Machine-learning estimates, not calculations

Calculations on the lithium–carbon complex (Li$_{\mathrm{Si}}$–C$_{\mathrm{Si}}$) in beta-carborundum with surrogate HSE06 (remark: shallow levels aren't counted) yield a transition level below conduction band (+1/0) of 2.05 eV.
With surrogate HSE06, we obtain for the manganese–fluorine complex (Mn$_{\mathrm{i}}$–F$_{\mathrm{O}}$) in monoclinic hafnium(IV) oxide (space group P2$_{1}$/c, #14) a binding energy (positive if they attract) (F_O(+1) + Mn_i(+1) → F_O–Mn_i(+2)) of -0.14 eV.